the La2Hf2O7 (110)/LiF (100) heterojunction was studied in ML-r²SCAN+rVV10 with HSE06 band edges, where its valence offset (film less substrate) equals 2.94 eV.
the HfSr/a-Al2O3 interface was studied in ML-DFT (r2SCAN) (remark: a learned potential made the glass; this method failed a lab check), where its effective work function equals 3.27 eV.
Within ML-DFT-PBEsol, a (10-14)-oriented surface of rhombohedral Zr3NbNi4 in R-3m, #166 is found to have a work function of 3.68 eV.
Sr2ZrTiAl4O12 in P-1 was studied in ML-DFT (r2SCAN), where its formation energy equals -3.38 eV/atom.